These calculated values have been blurred a little, so none is exact

At the approximate HSE06 level, B at a Ga site paired with a Cu_Ga substitution in cubic GaAs shows a binding energy with pair and constituents neutral of 0.18 eV. According to approximate HSE06, Ca substituting for Hf adjacent to Mg on the Hf sublattice in monoclinic HfO2 (remark: the host may rearrange around Ca_Hf–Mg_Hf(0); the host may rearrange around Ca_Hf(0)) has a binding energy of the neutral pair of 0.84 eV. According to approximate r2SCAN, In migration by the vacancy mechanism in La2O3 (P-3m1) (hexagonal, on La's site, paired with a vacancy of La, charge -3) has an energy barrier for diffusion (excluding formation) (within the (0 0 1) plane) of 1.2 eV. According to approximate HSE06, the S-on-C substitution with a single C interstitial as its nearest neighbour in C (Fd-3m) has a binding energy for S_C(+2) + C_i(0) → S_C–C_i(+2) of 1.35 eV. According to approximate HSE06, the nearest-neighbour pair of one N atom in place of a host O atom and a vacant O site in cubic Sc2O3 (Ia-3) (remark: N_O–v_O(+6) may not be converged) has an energy gain upon N_O(+4) + v_O(+2) → N_O–v_O(+6) of -1.74 eV. At the approximate r2SCAN level, the vanadium–vacancy pair moving on the zirconium sublattice in ZrN (No. 225) (rock-salt) (remark: The lowest form has the vacancy as far from the guest as the definition allows, so they may repel, and be kept together only by the definition) shows a migration barrier (in all three dimensions) of 3.7 eV. According to approximate HSE06, Si on the B sublattice adjacent to the Si_B substitutional defect in bulk hexagonal BN (remark: Si_B–Si_B(-2) has rearranged away from the named sites) has a position of the 0/-2 level above the VBM of 5.05 eV. At the approximate HSE06 level, a single In vacancy and the W_In substitutional defect on neighbouring sites in bixbyite In2O3 (remark: the host may rearrange around W_In–v_In(+3)) shows a binding energy of the complex formed via W_In(+3) + v_In(0) → W_In–v_In(+3) of 1.54 eV.